Machine-learning estimates, not calculations

formula; theory; remark; result
Fd-3m TiW(100) [bcc (100)] on Fm-3m VN(100); ML-r2SCAN+rVV10; -; separation work 3.46 J m-2
Ag2F(10-10)/LaCuO3(10-14) interface; ML-r2SCAN+rVV10; -; separation work 1.28 J m-2
Y2C(0001)/MnGa(001) interface; ML-r2SCAN+rVV10; -; separation work 2.68 J m-2
SrH2(011)/SrZn2As2(10-11) interface; ML-r2SCAN+rVV10; -; separation work 0.79 J m-2
NbC(100)/Sb2Te(0001) interface; ML-r2SCAN+rVV10; -; separation work 0.68 J m-2
P63/mmc Ti(0001) on C2/c LuNbO4(110); ML-r2SCAN+rVV10; this method failed a lab check: work of separation; separation work 2.17 J m-2
Ta3N5(001)/Sr2PdO3(001) interface; ML-r2SCAN+rVV10; -; separation work 1.67 J m-2
Ti8Se3(001)/Si(111) interface; ML-r2SCAN+rVV10; this method failed a lab check: work of separation; separation work 2.86 J m-2
TaN(10-10) (P-6m2)/VN(100) interface; ML-r2SCAN+rVV10; -; separation work 3.18 J m-2
Co2Al9(101)/Ti2GaC(0001) interface; ML-r2SCAN+rVV10; -; separation work 4.17 J m-2
I4/mmm Pt2Si(100) on Cmcm BaZnOS(010); ML-r2SCAN+rVV10; this method failed a lab check: work of separation; separation work 1.2 J m-2
P-3m1 Ta2C(0001) on Pm-3m SrMnO3(111); ML-r2SCAN+rVV10; this method failed a lab check: work of separation; separation work 4.05 J m-2
Sc2S3(001)/Ba2TiO4(10-1) interface; ML-r2SCAN+rVV10; -; separation work 1.43 J m-2
TaRu(110)/GaAs(110) interface; ML-r2SCAN+rVV10; this method failed a lab check: work of separation; separation work 2.6 J m-2
Pt2B(0001)/AlPO4(0001) interface; ML-r2SCAN+rVV10; this method failed a lab check: work of separation; separation work 1.21 J m-2
WSi-terminated W5Si3(110) (W5Si3 type)/Ce(111) interface; ML-r2SCAN+rVV10; this method has passed no lab check, and failed one on pairs that react; ideal work of separation (W_sep) 3.5 J m-2
ScAlN2(110) [wurtzite (10-10)]/InBO3(10-11) interface; ML-r2SCAN+rVV10; -; separation work 2.05 J m-2
TaP(103)/InSb(110) interface; ML-r2SCAN+rVV10; this method failed a lab check: work of separation; separation work 0.86 J m-2
Au(100)/RbErS2(10-14) interface; ML-r2SCAN+rVV10; this method failed a lab check: work of separation; separation work 0.95 J m-2
RuB2(110) (ruthenium diboride type)/In(101) interface; ML-r2SCAN+rVV10; this method has passed no lab check, and failed one on pairs that react; ideal work of separation (W_sep) 1.8 J m-2
Na(100)/TaRu(110) interface; ML-r2SCAN+rVV10; -; separation work 1.45 J m-2
F-43m GaP(111)B on P4mm BaTiO3(100); ML-r2SCAN+rVV10; -; separation work 1.12 J m-2
Mg(0001)/PbSe(110) interface; ML-r2SCAN+rVV10; this method failed a lab check: work of separation; separation work 0.71 J m-2
Nb3Au(110)/TaN(10-10) (P-6m2) interface; ML-r2SCAN+rVV10; -; separation work 4.07 J m-2
Pm-3m Ti3InN(100) on P21/m HfTe3(001); ML-r2SCAN+rVV10; -; separation work 1.85 J m-2
ThRh3(110)/BaTe2(112) interface; ML-r2SCAN+rVV10; this method failed a lab check: work of separation; separation work 2.41 J m-2
Pd20Te7(01-12)/Ca3WO6(10-1) interface; ML-r2SCAN+rVV10; this method failed a lab check: work of separation; separation work 0.96 J m-2
cubic CuI(110)/SrHfO3(001) interface; ML-r2SCAN+rVV10; -; separation work 0.83 J m-2
NbAu2(10-10)/GeSe(100) interface; ML-r2SCAN+rVV10; this method failed a lab check: work of separation; separation work 2.61 J m-2
body-centered cubic W(110)/MgGeO3(11-1) interface; ML-r2SCAN+rVV10; this method failed a lab check: work of separation; separation work 2.01 J m-2
TaO2(110)/HfSiS(001) interface; ML-r2SCAN+rVV10; -; separation work 0.7 J m-2
CoGa3(001)/Ti6O(0001) interface; ML-r2SCAN+rVV10; -; separation work 3.84 J m-2